ML estimates (not simulated directly)

We ran ML-r²SCAN on an orthorhombic PdSmSi2(110) slab (space group No. 63) and found that its surface energy γ is 1.3 J m-2.